# Properties predicted by machine learning (not calculations)

Task: estimate the ML-r²SCAN result for CoAl on Si(001), with segregated Te.
Answer: specific interface energy γi 1.06 J/m²

Q: What does ML-r²SCAN give for a film of HfC on AlAs(001)?
A: The specific interface energy γi is 1.11 J/m².

Q: What does ML-r²SCAN give for a film of Hf5Sn3 on Ge(001)?
A: The specific interface energy γi is 0.16 J/m².

Task: estimate the ML-r²SCAN result for TiIr on 6H-SiC(0001).
Answer: specific interface energy γi 1.41 J/m²